Estimates, from a fitted model

For each compound: ML-estimated stiffness coefficient C12 [GPa]; ML-estimated bulk modulus [GPa]
Mg0.97Mn0.03O2H2 is 43.5 41.1
Cr2O is 119 190
Pd0.74Au0.26 is 172 188
Ag0.99Au0.01 is 92 104
Mo5GeSi2 is 169 240
Mg3Al2Si2.4Ge0.6O12 is 109 166
AgGa0.2In0.8Se2 is 45.3 46.4
Fe2.925Ca0.081Mg0.069Al1.881B0.019Si3O12 is 111 178
Ir0.25Ni0.75 is 198 230
Ni3Co3CdKF15 is 61 80
KLiSeO4 is 22.8 28.0
MnTaH is 130 193
Ag2TiGe is 99 115
Co0.22Si0.78 is 88 147
V2Cr10Er is 119 174
Ti3Si is 92 127
RbCsCl2 is 7.9 17.1
LiTa0.94Nb0.06O3 (space group R3c) is 51 135
Co2LuB2N (space group I4/mmm) is 156 227
SnY3 is 35.9 53
Fe0.8Ir0.2 is 144 173
SbO is 28.9 37.7
Mn3Al2(GeO4)3 is 119 172
CsSn2F5 is 11.5 18.9
BiAgK2Cl6 is 21.3 25.4
Mg0.52Pd1.48 is 132 141
ZrPdCo is 134 169
GdB4Co3Mn is 114 201
CsSn0.74Ge0.26Br3 is 9.0 16.6
Fe2.98Sn0.97Ge0.03 is 77 110
Ta0.9Nb0.1 is 159 197